At the ML-HSE06 on a learned potential's paths level, interstitial Sn diffusion in Sn8TeSe7 (space group F-43m) (ion charge: 2, path: the easiest) shows an E_mig of 0.4 eV. According to ML-hybrid DFT (HSE06), a vacant Sc site in bismuth scandium oxide BiSc3O6 (space group Ia-3) (remark: further charges may be stable) has a (0/+) level relative to the valence band maximum of 0.3 eV. At the ML-DFT (r2SCAN) level, largely disordered Lu3W on amorphous HfO2 with 2 O/nm² between them (remark: a learned potential made the glass; this method failed a lab check) shows an EWF of 3.4 eV. At the ML-r2SCAN with hybrid band edges level, amorphous Ge0.9Nd0.1O1.95 on GaAs (remark: a learned potential made the glass; this method failed a lab check; 4f levels left out) shows a conduction band offset ΔEc (positive if lower in GaAs) of 0.8 eV. According to ML-r2SCAN+U, a neutral vacant O site in barium copper ruthenium oxide Ba3Cu2RuO9 (space group C2/m) (in the oxygen-rich limit) has an E_form of 0.1 eV. At the ML-HSE06+SOC level, a SiGe (Ge content 68.75%)/SiGe (Ge content 46.875%) heterostructure on Si(110) (remark: this method failed a lab check) shows a valence band offset ΔEv (positive if lower in Si0.53125Ge0.46875) of 0.2 eV. At the ML-r2SCAN+rVV10 level, Pnma CsPbBr3(010) on Fd-3m Si(100), fit 2 (remark: this method failed a lab check) shows a work of separation of 0.9 J/m2. According to ML-hybrid DFT (HSE06), Hg2CuGeF8 (space group C2/m) has an estimated bandgap energy of 3.2 eV. At the ML-r2SCAN+rVV10 level, the (101) surface of Zr5InSb2 (space group I4/mcm) shows a workfunction of 3.8 eV. According to an ML model of a dielectric-dependent hybrid+SOC, KNbO3/SrZr0.75Sn0.25O3 on La0.5Bi0.5LuO3(001) (remark: this method failed a lab check) has a valence band offset ΔEv (positive if lower in SrZr0.75Sn0.25O3) of 0.8 eV. At the ML-r2SCAN+rVV10 level, bilayer PdTeSe (remark: this method failed a lab check) shows a work of separation of 0.60 J/m2. According to ML-r2SCAN+rVV10, IrPd2NiCaCs2Te6 (space group C2/m) has a compression modulus of 36 GPa.